Machine-learning estimates, not calculations

When the first-neighbour pair formed by a single Cr interstitial and C substituting for O in zircon, ZrSiO4 is calculated with surrogate HSE06, the pair binding energy (C_O(0) + Cr_i(+2) → C_O–Cr_i(+2)) is 2.27 eV. When the nearest-neighbour pair of one I atom in place of a host O atom and I substituting for O in wurtzite BeO in P63mc is calculated with ML-HSE06, the binding energy (attraction positive) for I_O(+2) + I_O(+2) → I_O–I_O(+4) is -1.14 eV. We ran estimated HSE06 on Be on the Zr site next to an Y atom occupying a Zr site in monoclinic ZrO2 and found that its binding energy when E_F lies at the conduction band's bottom is -0.05 eV. When Si occupying one O site paired with an extra K atom between lattice sites at nearest-neighbour distance in bixbyite In2O3 is calculated with ML-HSE06, the energy lowering upon pairing, Si_O(-1) + K_i(+1) → Si_O–K_i(0) is 0.54 eV. When the Al_Si-Sc_Ge pair in SiGe, ordered as zinc blende (the real alloy is random) is calculated with surrogate HSE06, the energy released by the reaction Al_Si(-1) + Sc_Ge(-1) + 2 h⁺ → Al_Si–Sc_Ge(0) is 0.11 eV. We ran ML-estimated r2SCAN on the interstitial Ge atom with charge 0 in LaAlO3 (rhombohedral) and found that its diffusion barrier is 0.92 eV. When mobile interstitial Hf with charge +1 in 4H-SiC is calculated with ML-estimated r2SCAN, the migration energy is 2.16 eV. We ran ML-predicted HSE06 on the In_Sc-In_Sc complex in bixbyite Sc2O3 (remark: shallow levels aren't counted) and found that its E(+1/0) − E_VBM is 0.27 eV. We ran surrogate r2SCAN on the interstitial Fe atom, q = 0 in GeO2 in P3121 (α-quartz) and found that its migration barrier is 0.39 eV. When a complex of substitutional B on the Zn sublattice and In substituting for Zn in wurtzite ZnO in P63mc is calculated with estimated HSE06, the E_B (neutral) is -0.36 eV. We ran ML-predicted HSE06 on Sn in place of one B atom paired with a H atom at an interstitial site in zinc-blende BAs and found that its association energy for Sn_B(+1) + H_i(-1) → Sn_B–H_i(0) is 0.83 eV. We ran ML-estimated HSE06 on Re on Hf's site next to Ti on Hf's site in polar orthorhombic HfO2 and found that its binding energy (positive if they attract) (Re_Hf(+3) + Ti_Hf(0) → Re_Hf–Ti_Hf(+3)) is 0.29 eV.